Learned estimates of DFT results (not simulated directly).

Cr3 Ho9 Th7 Zn14 [#63] by ML-DFT (r2SCAN) → unscreened free-electron (Drude) plasma energy 1.77 eV
Cu1 Mo2 Rh2 Sc5 [#127] by ML-DFT (r2SCAN) → unscreened free-electron (Drude) plasma energy 3.04 eV
Hf3Zr3GeN2 [Pm-3] by ML-DFT (r2SCAN) → unscreened free-electron (Drude) plasma energy 3.06 eV
Ge1 Re1 Sn1 Y2 [#139] by ML-DFT (r2SCAN) → unscreened free-electron (Drude) plasma energy 2.97 eV
YMn4Ir6 [I-42m] by ML-DFT (r2SCAN) → unscreened free-electron (Drude) plasma energy 2.76 eV
B2 La1 Mn2 [#70] by ML-DFT (r2SCAN) → unscreened free-electron (Drude) plasma energy 2.03 eV
Al5 Co7 Mn1 Pd3 Rh1 [#148] by ML-DFT (r2SCAN) → unscreened free-electron (Drude) plasma energy 4.27 eV
La1 Mg2 Sb3 [#63] by ML-DFT (r2SCAN) → unscreened free-electron (Drude) plasma energy 3.45 eV
HfIr4Y2Sn [P4/mmm] by ML-DFT (r2SCAN) → unscreened free-electron (Drude) plasma energy 4.21 eV
Fr3Rh7Si4 [C2/m] by ML-DFT (r2SCAN) → unscreened free-electron (Drude) plasma energy 2.60 eV
Ca2 Ni1 Pt3 Si4 [#115] by ML-DFT (r2SCAN) → unscreened free-electron (Drude) plasma energy 4.78 eV
Ge1 La2 Pd2 Zn3 [#8] by ML-DFT (r2SCAN) → unscreened free-electron (Drude) plasma energy 3.31 eV